## TiIr–Si(110) interface, with Ga segregated at the interface
ML-r2SCAN with HSE06 band edges results
remark: this method failed a lab check
φ_Bn: 0.5 eV

## WIr–InGaAs2(110) interface
ML-r2SCAN with HSE06 band edges results
remark: this method failed a lab check
φ_Bn: -0.2 eV

## MoIr3–CdS(000-1) interface
ML-r2SCAN with HSE06 band edges results
remark: this method failed a lab check
φ_Bn: 0.4 eV

## ScPd2Ga–α-Ga2O3(0001) interface
ML-r2SCAN with HSE06 band edges results
remark: this method failed a lab check
φ_Bn: 0.2 eV

## RhAs–c-BN(001) interface
ML-r2SCAN with HSE06 band edges results
remark: this method failed a lab check
φ_Bn: 3.4 eV

## ScIn3–In2AsP(001) interface
ML-r2SCAN with HSE06 band edges results
remark: this method failed a lab check
φ_Bn: -0.4 eV

## YSb–N-terminated diamond(110) interface
ML-r2SCAN with HSE06 band edges results
remark: this method failed a lab check
φ_Bn: 2.7 eV

## TiNi–6H-SiC(0001) interface
ML-r2SCAN with HSE06 band edges results
remark: this method failed a lab check
φ_Bn: 0.8 eV

## MgAu–O-terminated diamond(110) interface
ML-r2SCAN with HSE06 band edges results
remark: this method failed a lab check
φ_Bn: 3.5 eV

## TiSi2–GaN(10-10) interface
ML-r2SCAN with HSE06 band edges results
remark: this method failed a lab check
φ_Bn: 0.6 eV

## Ti2Ga–AlGaAs2(001) interface
ML-r2SCAN with HSE06 band edges results
remark: this method failed a lab check
φ_Bn: 0.8 eV

## NiP on 4H-SiC(000-1)
ML-r2SCAN with HSE06 band edges results
remark: this method failed a lab check
φ_Bn: 1.2 eV

## WIr3–Ge(100) interface
ML-r2SCAN with HSE06 band edges results
remark: this method failed a lab check
φ_Bn: 0.6 eV

## TiCr2 on CdSe(000-1)
ML-r2SCAN with HSE06 band edges results
remark: this method failed a lab check
φ_Bn: 0.1 eV

## ErS–N-terminated diamond(100) interface
ML-r2SCAN with HSE06 band edges results
remark: this method failed a lab check; 4f levels left out
φ_Bn: 3.6 eV

## ScAu–c-BN(110) interface
ML-r2SCAN with HSE06 band edges results
remark: this method failed a lab check
φ_Bn: 3.0 eV